Compound; Symmetry; System; Functional; Remark; Result
orthorhombic Rb2Th2S5; Cmce; -; ML-r²SCAN and r²SCAN+rVV10; -; static dielectric constant 16
hexagonal silicon diphosphate (SiP2O7); P63/m; Al at the Si position (Al_{Si}); ML-HSE; further charges may be stable; (0/1-) level relative to the valence band maximum 0.9 eV
hexagonal AlN (11-20) on tetragonal AlInAs2 (100) [zincblende (110)], lattice match 3; -; -; ML-r²SCAN+rVV10; this method failed a lab check; ideal work of separation 1.1 J m-2
film of Sc5Si3 on GaN (10-10); -; -; ML-r²SCAN with HSE06 band edges; this method failed a lab check; φBn 0.7 eV